Learned estimates of DFT results for real and hypothetical materials (not first-principles results).

| Formula | Symmetry | System | Theory | Remark | Result |
|---|---|---|---|---|---|
| Ra9Ce4Zr2S21 | R-3m | (0001) surface, from the bulk band edges | ML-r2SCAN+rVV10 | - | ionization potential 4.81 eV |
| Hf2PdPt3 | P1 | - | ML-r2SCAN | - | mean linear thermal expansion at 300 K 8.7 ppm/K |
| Mg3Rh3Sb (10-10) | #166 | - | ML-r2SCAN | - | surface energy 1.35 J/m2 |
| Rb3SbMo2Se2S6 | #10 | - | ML-r2SCAN and r2SCAN+rVV10 | - | static dielectric constant 9.4 |
| Ba2Ti2InAg3 | #8 | - | ML-PBEsol | - | bulk modulus 44.9 GPa |
| Ba4Sr2Si3S12 | #146 | - | ML-r2SCAN+rVV10 | - | hole mass 3.8 m_e |
| monoclinic LaNbO4(010) contacted by hexagonal Hf(0001) | - | - | ML-r2SCAN+rVV10 with HSE06 band edges | this method failed a lab check | electron barrier 0.70 eV |
| ZrSiHfTiOx glass (Zr:Si:Hf:Ti = 33:32:30:5) | - | - | ML-r2SCAN+rVV10 | a learned potential made the glass | formation energy -3.41 eV/atom |
| Lu12FeTa3O28 | C2 | - | ML-r2SCAN | - | predicted band gap 0.86 eV |
| Zn3Hf deposited on Al2O3 | - | - | ML-r2SCAN | a learned potential made the glass | unrelaxed work of separation 1.17 J/m² |
| Cd4ZnFe4Al6S20 | #5 | - | ML-r2SCAN | - | shear modulus 20.1 GPa |
| O | #166 | O vacancy (V_O) diffusion, path: the easiest | ML-HSE06 on a learned potential's paths | - | migration barrier 0.60 eV |
| amorphous Ta56Ti15Si15Sc14 oxide | - | - | ML-HSE06 | a learned potential made the glass | predicted gap with tail states 4.52 eV |
| Er4Sc5Zr2Cr9B16 | #191 | - | ML-PBEsol | - | formation energy -0.48 eV/atom |
| amorphous Al56Sr44 oxide | - | - | ML-r2SCAN+rVV10 | a learned potential made the glass | formation energy -3.25 eV/atom |
| Te0.45Se0.27Si0.21Sb0.07 glass | - | - | ML-HSE06 | a learned potential made the glass | predicted gap without tail states 1.86 eV |
| Sn0.125Ge0.875/Al0.9375In0.0625P heterojunction on GaAs(001) | - | - | ML-HSE06 + spin-orbit coupling | this method failed a lab check | electron barrier from the first layer into the second -0.25 eV |
| LaPt3P | #99 | - | ML-r2SCAN | - | predicted band gap 0.00 eV |
| PbZr0.25Sn0.75O3/Ba0.5Sr0.5HfO3 on BaZrO3(001) | - | - | an ML model of a dielectric-dependent hybrid + spin-orbit coupling | this method failed a lab check | electron barrier from the first layer into the second 1.69 eV |
| Co4RhGe7 (116) | #119 | - | ML-PBEsol | - | surface energy 1.41 J/m2 |
| Mg2Ga2Ge4O13 (01-12) | #156 | from the bulk band edges | ML-HSE06 | - | ionization potential 8.34 eV |
| AcScPuO5 | #15 | - | ML-r2SCAN | - | hole mass 6.8 m_e |
| Mg2(CH2O2Pa)(BO3) | #40 | - | ML-r2SCAN+rVV10 | without LO-TO splitting | highest zone-center phonon 3474 cm-1 |
| aluminum barium oxynitride glass (Al0.62Ba0.38O1.123N0.125) | - | - | ML-r2SCAN+rVV10 | a learned potential made the glass | Young's modulus 75 GPa |
| Al0.48Si0.38B0.14Ox glass | - | - | ML-r2SCAN with HSE06's shift | a learned potential made the glass; this method failed a lab check | predicted Tauc gap 6.45 eV |
| Sm3InP | Pm-3m | - | ML-r2SCAN | - | bulk modulus 66 GPa |
| YRu2Ge3 | P-6 | (11-24) surface | ML-r2SCAN | - | work function 4.24 eV |
| Hf0.79Mg0.21Ox glass | - | - | ML-r2SCAN+rVV10 | a learned potential made the glass | density 8.62 g/cm³ |
| film of Al(111) on orthorhombic perovskite-structured CaZrO3(001) | - | - | ML-r2SCAN+rVV10 with HSE06 band edges | - | electron barrier 1.17 eV |
| Y3Ru2OsB3 (101) | #38 | - | ML-r2SCAN | - | work function 3.15 eV |
| monolayer α-In2Se3 (octahedral In down)/TaN(110) | - | - | ML-r2SCAN+rVV10 | - | unrelaxed work of separation 4.54 J/m² |
| Bi3ScO6 | #148 | O vacancy (V_O) diffusion, ion charge: -2, path: the easiest | ML-HSE06 on a learned potential's paths | - | migration barrier 0.68 eV |